Rough figures, taken from calculations and perturbed at random.

When Si0.5Ge0.5 on Ge(001) with a substitutional Sn impurity (Ge or Si site) at the interface (1.55×10¹⁴ per cm²) (remark: the alloy is an ordered stand-in) is treated with approximate r2SCAN, the segregation energy (from the interior of Si0.5Ge0.5) is about 0.0 eV.
In approximate HSE06, the migration barrier (within the (0 0 1) plane) associated with Cu hopping between interstitial positions in bulk 2H-tungsten disulfide (P63/mmc, +1 charge state) is 0.1 eV.
In the case of a BaZrO3(110)/AlWO4(20-1) junction, the conduction offset (film less substrate) from approximate r2SCAN+rVV10 with HSE06 band edges is 1.94 eV.
The predicted migration barrier (in all three dimensions) for P hopping between interstitial positions in wurtzite zinc oxide (P63mc, +5 charge state) (remark: r2SCAN's barrier changed by +0.45 eV from the smaller supercell to the larger, so it may not be converged in the cell's size; In r2SCAN another form that isn't compact lies up to 0.2 eV below the one that the barrier counts from), using approximate r2SCAN, is 2.98 eV.
The value we adopt for the approximate HSE06 (Ansatz, unrelaxed, k points: 2) shift of the electron barrier of P for Si in plane 2 (site 1, with 3 Ge and 1 Si as neighbours) at a contact of amorphous Ni0.50(Si,Ge)0.50 on Si0.5Ge0.5, sample 4 is about -0.55 eV.
